Machine-learning estimates, not calculations

CdTe (cadmium(II) telluride) (space group F$\bar{4}$3m, No. 216), interstitial tantalum (Ta$_\text{i}$) diffusion, zinc-blende, 3+ charge state
functional: ML-r2SCAN
migration barrier: 1.23 eV

ZrO2 (space group P21/c), Co migration by the interstitial mechanism, monoclinic, charge +1
functional: ML-estimated r2SCAN
migration barrier: 2.88 eV